## Nb9Ba4HO16 (space group Cmmm), (021) surface plane
ML-r²SCAN results
surface energy per unit area: 1.2 J m⁻²

## dysprosium copper oxide DyCuO3 (space group Pnma)
ML-r2SCAN+U results
remark: 4f levels left out
estimated bandgap energy: 0.5 eV

## amorphous Sn49Ge11B11Se29
ML-r2SCAN+rVV10 results
remark: a learned potential made the glass
mass density: 5.4 g/cm^3

## InGa12Ag7Se14S6 (space group Pmn21)
ML-r²SCAN results
electron effective mass: 0.22 m_0